Estimates from a network trained on simulations for known or invented materials (not simulated directly).

We ran ML-DFT (r2SCAN) on a (001)-oriented monoclinic palladium diselenide surface and found that its surface energy is 0.57 J/m².